Approximate values from a learned model for materials that may not exist (not first-principles results)

## monolayer GeSe on Ir(100)
ML-r²SCAN+rVV10 with HSE06 band edges results
remark: this method failed a lab check
electron barrier height: 0.7 eV